Approximate values: calculated results with some random noise added.

With the approximate HSE06 + SOC functional, the valence-band offset (AlSb minus In$_{0.6875}$Al$_{0.3125}$As$_{0.75}$Sb$_{0.25}$) for the AlSb/In$_{0.6875}$Al$_{0.3125}$As$_{0.75}$Sb$_{0.25}$ heterojunction grown on GaSb(001) works out to -0.1 eV.
For the work of separation for Cr(110) bonded to Ti$_{5}$Si$_{3}$(10−10), the approximate r2SCAN+rVV10 value is 4.74 J/m².
The table lists the approximate PBE0 (+/0) defect level above the top of the valence band for O on N's site next to Zr on Al's site in wurtzite AlN (P63mc) as 4.98 eV.
With exchange and correlation described by approximate r2SCAN (VASP, relaxed, spin orbit: False), the electron injection barrier shift for an amorphous Ti$_{0.33}$Si$_{0.67}$ contact on Si (sample 2) with Sb in place of the Si atom at site 1 in the film (adjacent to 2 Ti and 3 Si) is about -0.19 eV.
The segregation energy E$_{seg}$ from the bulk obtained with approximate r2SCAN (VASP, relaxed, force limit: 0.015, k points: 4, spin orbit: False) for In for Si in plane 1 (site 2, with 1 Ti, 3 Ge and 1 Si as neighbours) at a contact of amorphous Ti0.33(Si,Ge)0.67 on Si0.5Ge0.5, sample 3 is -0.82 eV.
Modelling the CaI$_{2}$/PtS$_{2}$ vdW heterojunction (remark: this method failed a lab check: barrier for holes) with approximate r2SCAN+rVV10 with HSE06 band edges, one finds that the valence-band offset (PtS$_{2}$ minus CaI$_{2}$) is 0.27 eV.
The approximate r2SCAN+rVV10 with HSE06 band edges value of the p-type Schottky barrier height for a Fd-3m LiZn(111) contact on Pca2$_{1}$ ZrO$_{2}$(100) (remark: this method failed a lab check: a barrier's change between two metals on one substrate) is about 4.58 eV.
We consider the Ga–vacancy pair moving on the Sc sublattice in bixbyite Sc$_{2}$O$_{3}$ (Ia-3, q = -3), for which the approximate HSE06 hybrid DFT maximum E$_{saddle}$ among steps that move the dopant is about 1.79 eV.
As for Au hopping between interstitial positions in Si (q = +1), the energy barrier for three-dimensional migration with approximate HSE06 hybrid DFT comes out at about 0.27 eV.
